Machine-learning estimates, not calculations

Pnma BaCl2(001) on P63mc BeO(0001)A was studied in ML-r2SCAN+rVV10, where its ideal work of separation equals 0.63 J/m².